Surrogate-model predictions

compound & symmetry & case & theory & remark & result \\
\hline
4H-SiC & P63mc & Sn on C's site next to interstitial K & ML-estimated HSE06 & shallow levels aren't counted & transition level above valence band (+2/+1) 0.28 eV \\
monoclinic hafnium oxide & P2$_{1}$/c & nearest-neighbor W$_{\mathrm{Hf}}$–W$_{\mathrm{Hf}}$ pair & surrogate HSE06 & shallow levels aren't counted & transition level above valence band (-1/-2) 5.05 eV \\